Surrogate-model predictions

Calculations on cubic ScPt(110) on top of face-centered cubic Ni(111) with surrogate r2SCAN+rVV10 yield a work per unit area to separate the interface into two free surfaces of 3.63 J m⁻². Calculations on D88 Ti₅Si₃(101̄0) on top of cubic ZnSe₂(110) with surrogate r2SCAN+rVV10 (remark: this method failed a lab check: work of separation) yield a work per unit area to separate the interface into two free surfaces of 3.23 J m⁻². With surrogate r2SCAN+rVV10, we obtain for rhombohedral RbYS₂(112̄0) on top of orthorhombic MoO₃(100) a work per unit area to separate the interface into two free surfaces of 0.49 J m⁻². With surrogate r2SCAN+rVV10, we obtain for cubic Pd₃Sn(110) on top of hexagonal Co(101̄0) a work per unit area to separate the interface into two free surfaces of 3.54 J m⁻². With surrogate r2SCAN+rVV10, we obtain for hexagonal NbSi₂(101̄0) on top of orthorhombic Pd₃B(001) a work per unit area to separate the interface into two free surfaces of 3.27 J m⁻². Calculations on orthorhombic SrSn(111) on top of CsCl-type NdCd(110) with surrogate r2SCAN+rVV10 yield a work per unit area to separate the interface into two free surfaces of 1.52 J m⁻². With surrogate r2SCAN+rVV10, we obtain for cubic Ba₃SnO(110) on top of hexagonal YCu₅(101̄0) a work per unit area to separate the interface into two free surfaces of 1.18 J m⁻². With surrogate r2SCAN+rVV10, we obtain for orthorhombic PdSi(101) on top of tetragonal Hf₂Si(101) a work per unit area to separate the interface into two free surfaces of 3.21 J m⁻². With surrogate r2SCAN+rVV10, we obtain for hexagonal PtSn(101̄1) on top of marcasite-type CuSe₂(010) a work per unit area to separate the interface into two free surfaces of 1.3 J m⁻². Calculations on Fm-3m Pt(111) on I41/amd TbVO4(100) with surrogate r2SCAN+rVV10 (remark: this method failed a lab check: work of separation) yield a work per unit area to separate the interface into two free surfaces of 0.94 J m⁻². Calculations on cubic RuAl(111) on top of orthorhombic Y₄C₅(010) with surrogate r2SCAN+rVV10 yield a work per unit area to separate the interface into two free surfaces of 4.45 J m⁻². With surrogate r2SCAN+rVV10, we obtain for orthorhombic Cu₂SnTe₃(101) on top of cubic Laves phase NdPt₂(100) a work per unit area to separate the interface into two free surfaces of 2.11 J m⁻².